{"formula": "Ga0.8125In0.1875As–AlP0.125As0.875 heterointerface, coherently strained to (110)-oriented GaAs", "xc": "ML-HSE06 + spin-orbit coupling", "remark": "this method failed a lab check", "CBO (second layer relative to the first layer) [eV]": 0.21}
{"formula": "KBa2Nb2MoO9", "sg": "P-3m1", "xc": "ML-r2SCAN+U", "estimated E_g [eV]": 1.01}
{"formula": "Au", "sg": "No. 194", "case": "isolated Cu impurity", "xc": "ML-DFT (r2SCAN)", "ΔH_sol (elemental solute reference) [eV]": 0.07}
{"formula": "VIrBe4", "sg": "Pbam", "xc": "ML-DFT (r2SCAN)", "heat of formation [eV atom⁻¹]": -0.46}
{"formula": "Ga0.875In0.125As–AlSb0.25P0.75 heterointerface, coherently strained to (001)-oriented InP", "xc": "ML-HSE06 + spin-orbit coupling", "remark": "this method failed a lab check", "CBO (second layer relative to the first layer) [eV]": 0.26}
{"formula": "Si(100)/YIn3 interface", "xc": "ML-DFT (r2SCAN)", "interface energy per unit area [J m-2]": 0.72}
{"formula": "ZnO(000-1)/Pd3Pb interface", "xc": "ML-DFT (r2SCAN)", "interface energy per unit area [J m-2]": 1.12}
{"formula": "Zr2RuAs2", "sg": "No. 224", "xc": "ML-DFT (r2SCAN)", "G [GPa]": 41.1}
{"formula": "Li2TaVSe4", "sg": "No. 187", "xc": "ML-DFT (r2SCAN)", "estimated E_g [eV]": 0.21}
{"formula": "NiZr2Te4", "sg": "No. 164", "xc": "ML-r2SCAN+rVV10", "estimated E_g [eV]": 0.00}
{"formula": "TcSi23O48", "sg": "No. 5", "xc": "ML-r2SCANh", "static dielectric constant κ": 4.85}
{"formula": "Ag3PO3Se", "sg": "No. 161", "xc": "ML-hybrid DFT (HSE06)", "estimated E_g [eV]": 1.90}
{"formula": "Ta", "sg": "Im-3m", "case": "dilute Sc solute", "xc": "ML-DFT (r2SCAN)", "ΔH_sol (elemental solute reference) [eV]": 0.85}
{"formula": "InP–AlSb0.625As0.375 heterointerface, coherently strained to (110)-oriented In0.4375Al0.5625As", "xc": "ML-HSE06 + spin-orbit coupling", "remark": "this method failed a lab check", "VBO (first layer relative to the second layer) [eV]": -0.61}
{"formula": "GaP0.875As0.125–Ga0.75In0.25P heterointerface, coherently strained to (001)-oriented Al0.9375Ga0.0625As", "xc": "ML-HSE06 + spin-orbit coupling", "remark": "this method failed a lab check", "VBO (first layer relative to the second layer) [eV]": 0.14}
{"formula": "Zr5Zn2Cr3Sb5As5", "sg": "No. 99", "xc": "ML-DFT (r2SCAN)", "G [GPa]": 57}